formula, symmetry, case, functional, remark, result
amorphous Te47La31Zr12Sn10 oxide, -, -, ML-DFT-r2SCAN, a learned potential made the glass, low-frequency dielectric constant 18.0
Na4V2O7, C2/m, -, ML-DD-RSH-CAM with spin-orbit coupling, -, predicted E_gap 7.46 eV
ScTiCoNiAs2, R3, at 300 K, ML-DFT-r2SCAN, -, lattice thermal conductivity κ_l in the absence of isotopic disorder 12.8 W/m-K
tetragonal TaAs(001) on monoclinic As2Te3(001), -, -, ML-r2SCAN+rVV10, this method failed a lab check, ideal work of separation (W_sep) 3.07 J m⁻²
Li3MnSbO6, C2, -, ML-DFT-r2SCAN, -, hole mass 5.4 m_e
Y2PtGe6(115) surface, Amm2, -, ML-DFT-r2SCAN, -, electron work function 4.10 eV
NaSrGe2Pd5, P-1, -, ML-DFT-r2SCAN, -, bulk elastic modulus 84 GPa
C18H54B2P2Si4, P-1, -, ML-r2SCAN+rVV10, -, shear modulus of elasticity 4.76 GPa
Fm-3m Cu(111) on Fm-3m Cs2PbCl6(100), -, -, ML-r2SCAN+rVV10 with HSE06 band edges, this method failed a lab check, n-type barrier height 0.45 eV
NiRuGa2, P4/mmm, -, ML-DFT-PBEsol, -, intrinsic resistivity at 300 K 7.8 uOhm cm
Hf2Zr3N4, C2/m, -, ML-HSEsol, -, predicted E_gap 0.00 eV
Pb(111)/monolayer PtTe2 junction, -, -, ML-r2SCAN+rVV10 with HSE06 band edges, this method failed a lab check, n-type barrier height 0.62 eV
ZnPrAlSiO6, R3, -, ML-DFT-HSE06, 4f levels left out, predicted E_gap 5.90 eV
Ta5Ru6Re, Immm, -, ML-DFT-r2SCAN, -, ΔE_f -0.35 eV atom⁻¹
MgGeV2O8, P-3, -, ML-DFT-r2SCAN, without LO-TO splitting, highest phonon wavenumber at q = 0 (without LO–TO splitting) 992 1/cm
copper(II) niobate, P-1, -, ML-r2SCAN+rVV10, -, shear modulus of elasticity 51 GPa
FrPaH2Cl8, P-1, -, ML-r2SCAN+rVV10, -, predicted E_gap 2.88 eV
MgSnSb2, I-42d, O_Sb, ML-r2SCAN+rVV10 with HSE06 band edges, further charges may be stable, (+/0) thermodynamic transition level above the valence band edge 0.15 eV
Sr2LaPt4Al3, Pma2, -, ML-DFT-r2SCAN, -, bulk elastic modulus 83 GPa
amorphous Si60Ti23Sr17 oxynitride with 13% N, -, -, an ML model of a learned potential, -, specific mass 3.09 g/cm^3
In0.3125Ga0.6875As0.75Sb0.25/In0.625Al0.375As0.4375P0.5625 on InP(001), -, -, ML-HSE06+SOC, this method failed a lab check, CBM of In0.625Al0.375As0.4375P0.5625 relative to In0.3125Ga0.6875As0.75Sb0.25 0.46 eV
Y3Si5 on Ga2AsSb(110), -, -, ML-DFT-r2SCAN, -, interfacial energy per unit area (γ_int) 0.02 J m⁻²
La4HfSn2Te7, P1, -, ML-r2SCAN+rVV10, -, shear modulus of elasticity 26.4 GPa
GaOsO4, P2/c, -, ML-DFT-HSE06, -, predicted E_gap 2.13 eV